Estimates, from a fitted model

# ML-estimated bulk modulus K [GPa]; ML-estimated Debye temperature [kelvins]; ML-estimated atomic volume [Å³]; ML-estimated highest optical mode frequency [cm-1]; ML-estimated energy of formation [eV/atom]
ErCuN3 (Pnma) 125, 384, 11.7, 1091, -0.40
CaHg₂P₂ (calcium mercury phosphide) 57, 216, 22, 286, -0.49
cubic TmNi₄Si₁₂ (thulium nickel silicide) (Im3̄) 140, 551, 14.4, 445, -0.36
KNa₃(RhO₃)₂ 74, 375, 12.5, 615, -1.4
La₀.₆₃Ca₀.₃₇MgO₃ (lanthanum calcium magnesium oxide) 127, 516, 12.2, 692, -3.0
Cl2O3 12.1, 191, 17.4, 1032, 0.01
CeTeI 32.5, 163, 36, 162, -1.7
Rb₂Mn₃GaO₈ (rubidium manganese gallium oxide) 76, 369, 14.3, 724, -2.0
Ta₅Pt₄As₄ (tantalum platinum arsenide) 199, 245, 16.3, 271, -0.55
Sc0.1Fe0.9Te0.92 36.2, 203, 21, 269, -0.27
Zr2Ho2O7 169, 516, 13.1, 786, -3.8
ReAgSe₄ (rhenium silver selenide) 44.5, 173, 22, 284, -0.25
La₃YAs₄ (lanthanum yttrium arsenide) 80, 280, 28, 197, -1.7
Fe1.55Mg0.45SiO4 143, 569, 10.6, 978, -2.4
Mo₀.₂₄W₀.₇₆S₂ (molybdenum tungsten sulfide) 56, 274, 17.7, 464, -0.9
K₄CaO₃ (potassium calcium oxide) 39.3, 327, 20, 345, -1.8